Machine-learning estimates, not calculations

## Pbcn V₂C (110)/P4/mmm K₂PdCl₄ (001) stack
ML-predicted r2SCAN+rVV10 results
remark: this method failed a lab check: work of separation
work of separation: 2.03 J/m^2

## P2₁/m Nb₂Se₃ (101̄)/C2/c Cu₆Sn₅ (100) stack
ML-predicted r2SCAN+rVV10 results
work of separation: 0.81 J/m^2

## Pnma Pd₃B (001)/Pnma GdAlO₃ (001) stack
ML-predicted r2SCAN+rVV10 results
remark: this method failed a lab check: work of separation
work of separation: 2.1 J/m^2

## Fd-3m HfW2(110) on I4/m Ti4O5(101)
ML-predicted r2SCAN+rVV10 results
work of separation: 4.23 J/m^2

## I41/a BaMoO4(001) on P-42m AgIn5Se8(001)
ML-predicted r2SCAN+rVV10 results
work of separation: 0.4 J/m^2

## Ce (111) deposited on B-terminated NbB₂ (0001)
ML-predicted r2SCAN+rVV10 results
remark: this method has passed no lab check, and failed one on pairs that react
work of separation: 4.97 J/m^2

## Cu₃Au (111) deposited on 4H-type SiC (101̄0)
ML-predicted r2SCAN+rVV10 results
remark: this method failed its lab check
work of separation: 2.63 J/m^2

## Cmcm YGe (001)/Pm3̄m K₃OI (100) stack
ML-predicted r2SCAN+rVV10 results
remark: this method failed a lab check: work of separation
work of separation: 1.7 J/m^2

## R-3m NaTmS2(10-14) on Ibam SiS2(010)
ML-predicted r2SCAN+rVV10 results
work of separation: 0.29 J/m^2

## Fm3̄m Co₂FeAl (110)/Fm3̄m Rb₂PbCl₆ (110) stack
ML-predicted r2SCAN+rVV10 results
remark: this method failed a lab check: work of separation
work of separation: 1.56 J/m^2

## P4/mmm CoPt (001)/I4₁/a HfGeO₄ (001) stack
ML-predicted r2SCAN+rVV10 results
remark: this method failed a lab check: work of separation
work of separation: 1.78 J/m^2

## Fm3̄m Ir (100)/I4₁/amd Zr₉S₂ (001) stack
ML-predicted r2SCAN+rVV10 results
work of separation: 6.14 J/m^2

## Fm3̄m YH₂ (110)/Pm3̄n Nb₃Ge (110) stack
ML-predicted r2SCAN+rVV10 results
work of separation: 2.6 J/m^2

## Pm3̄m LaCd (100)/P4₂/mnm IrO₂ (110) stack
ML-predicted r2SCAN+rVV10 results
work of separation: 4.9 J/m^2

## I4/mcm W5Si3(101) on Pm-3m TaIr3(111)
ML-predicted r2SCAN+rVV10 results
work of separation: 5.2 J/m^2

## I4₁/amd HfSiO₄ (110)/F4̄3m InAs (100) stack
ML-predicted r2SCAN+rVV10 results
work of separation: 0.52 J/m^2